Estimated by a model fitted to DFT

- β-Si3N4 (P63/m), one K atom in place of a host Si atom directly beside the Si_N substitutional defect: ML-HSE06 (remark: shallow levels aren't counted) 0/-2 thermodynamic level below the CBM 2.58 eV
- tetragonal SrTiO3 (I4/mcm), Cr interstitial in the first coordination shell of one Fe atom in an interstitial position: ML-estimated HSE06 (remark: shallow levels aren't counted) +2/+1 transition level relative to the CBM (downward) 0.3 eV
- rutile TiO2 (P42/mnm), Ga substituting for Ti adjacent to the Ba-on-Ti substitution: ML-predicted HSE06 (remark: shallow levels aren't counted) 0/-1 level below the conduction band minimum 2.93 eV
- rock-salt MgO, P_O-Cl_i pair: estimated HSE06 (remark: shallow levels aren't counted) charge transition level (-1/-2) below the conduction band minimum 1.63 eV
- germanium, O substituting for Ge beside substitutional Ga on the Ge sublattice: ML-predicted HSE06 (remark: shallow levels aren't counted) ε(+1/0) measured down from the conduction band edge 0.31 eV
- alpha-quartz SiO2 (P3221), one Lu atom in place of a host Si atom next to the Be_Si substitutional defect: ML-HSE06 (remark: shallow levels aren't counted) E_C − ε(0/-1) 5.31 eV
- zinc-blende GaAs (F-43m), single Ga interstitial immediately neighbouring the Mg_Ga substitutional defect: ML-predicted HSE06 (remark: shallow levels aren't counted) charge transition level (+2/0) below the conduction band minimum 0.46 eV
- fluorite CaF2, Be_Ca-N_F complex: ML-estimated HSE06 (remark: shallow levels aren't counted) ε(+4/+3) measured down from the conduction band edge 8.86 eV